Please note that all values here are machine-learned estimates of the indicated method's results, not actual calculations or measurements. Some random noise has been added.

Our ML-estimated r2SCAN estimate of the interfacial dopant segregation energy for interstitial Co in the interfacial region of TiIr/Ge(001) (remark: an idealized interface) is -1.6 eV.
What does ML-estimated r2SCAN give for the segregation energy (best interface site versus semiconductor bulk, negative values favour pile-up) of one N atom in place of a host Si atom at the buried interface of amorphous Ho2Si2O7-covered Si(001) (remark: an idealized interface; a learned potential made the glass)? -1.81 eV.
For reference, the ML-estimated r2SCAN segregation energy (energy change on moving the dopant from inside the semiconductor to its most stable interface site) for an extra Mn atom between lattice sites at the Si(001) face beneath a layer of amorphous HfO2 (remark: an idealized interface; a learned potential made the glass) is about 0.2 eV.
Density functional theory with ML-estimated r2SCAN puts the segregation energy (energy change on moving the dopant from inside the semiconductor to its most stable interface site) for an interface between AuAl2 (fluorite type) and Si(001) containing one S atom in place of a host Si atom (remark: an idealized interface) at -2.3 eV.
The ML-estimated r2SCAN result for the segregation energy per atom (most stable interface position minus a position inside the semiconductor) of RhSi on Si(110) with a single O interstitial at the interface (remark: an idealized interface) is -0.4 eV.
For a system consisting of the Ge_Si substitutional defect at the interface that Si(001) forms with ZrIr2 (remark: an idealized interface), the ML-estimated r2SCAN interfacial segregation energy is 0.0 eV.
Density functional theory with ML-estimated r2SCAN puts the bulk-to-interface segregation energy for an interstitial Pt atom at the interface of SiGe(001) with an overlayer of Sr5Ge3 (relaxed from COD 8101451) (remark: an idealized interface) at -2.37 eV.
ML-estimated r2SCAN puts the bulk-to-interface transfer energy (dopant energy at the best interface site minus that in the semiconductor) for Ti at an interstitial site at the junction of NbS and Si(001) (remark: an idealized interface) at about -2.04 eV.
